Estimates only: a machine-learned model predicted what each named method would give, and no value below is a calculation or measurement. Some random noise has been added.

Using estimated HSE06, we find that the binding energy of the complex for neutral pair from neutral constituents (> 0 is attractive) for the Y_Ge–H_i pair in zinc-blende SiGe (an ordered alloy) is 2.7 eV.
When interstitial Al next to interstitial Ni in diamond cubic Si (Fd-3m) is treated with estimated HSE06, the binding energy (positive if they attract) (between neutral defects) is 0.61 eV.
Entry for platinum at an interstitial site attached to the dopant-decorated vacancy B4V in diamond-cubic Ge (Fd-3m): estimated HSE06 sequential binding energy (energy with which the preformed neutral cluster holds one further neutral interstitial) = about 3.61 eV.
Applied to a substitutional Sr dopant complexed with a substitutional Mo dopant in diamond-cubic Ge, estimated HSE06 gives the E$_{b}$ (neutral defects, positive = bound) as 2.2 eV.
For the vacancy-centred Se2Al2V cluster in silicon-I, we find the estimated HSE06 vacancy-dopant cluster binding energy (amount by which the neutral cluster lies below all its isolated neutral parts) to be 6.98 eV.
In the case of Ta on Si's site next to interstitial Ta in diamond cubic Si (Fd-3m), the pairing energy (energy released on pairing) for neutral defects from estimated HSE06 is 1.41 eV.
Property: complex binding energy (> 0 is attractive) for neutral defects; system: the Ni-Cl pair (Ni$_\text{i}$–Cl$_\text{i}$) in diamond-cubic germanium (Fd$\bar{3}$m, #227); estimated HSE06 value: about 0.3 eV.
For the interstitial trapping energy (energy before capture minus energy after, neutral charge states throughout) for interstitial hafnium trapped by the dopant-decorated vacancy Al4V in diamond-cubic Ge, the estimated HSE06 value is 2.2 eV.
The estimated HSE06 number for the binding energy (positive if they attract) (between neutral defects) of Sn on Si's site next to interstitial C in zinc-blende SiGe (F-43m, an ordered alloy) is 0.16 eV.
Modelling the F_Ge–C_Ge complex in zinc-blende SiGe (chemically ordered alloy) with estimated HSE06, one finds that the binding energy Eb (positive if bound) for neutral pair from neutral constituents is 1.0 eV.
